At the ML-r2SCAN level, Mg2CdZnS4 (I-42m) shows an electronic permittivity of 4.53. At the ML-r²SCAN and r²SCAN+rVV10 level, triclinic GaRb4Se9TiZr2 (P-1) shows an electronic permittivity of 5.89. According to ML-r2SCAN, tetragonal FNdS (P4/nmm) has an electronic permittivity of 5.40. At the ML-HSE06 level, Mg3IrO6 (C2/m) shows an electronic permittivity of 5.09. According to ML-HSE06, monoclinic ordered Ga0.2Al0.8N (Cc) has an electronic permittivity of 4.32. At the ML-HSE06 level, NdCrO3 (Pnma) shows an electronic permittivity of 4.80. At the ML-r2SCAN level, rhombohedral MgO7P2Sm2 (R3m) shows an electronic permittivity of 3.54. At the ML-r2SCAN level, Ba2Cu4USe6 (P21/c) shows an electronic permittivity by r2SCAN of 8.1. At the ML-HSE06 level, K2TiMn3Fe6O18 (P2/m) shows an electronic permittivity of 5.31. According to ML-HSE06, triclinic F8GeSbSc (P1) has an electronic permittivity of 2.52. According to ML-HSE06, monoclinic Cu2O8Ti3 (C2/m) has an electronic permittivity of 4.93. At the ML-r2SCAN level, monoclinic Ba2PaS6Sc (P2_1/c) shows an electronic permittivity by r2SCAN of 6.35.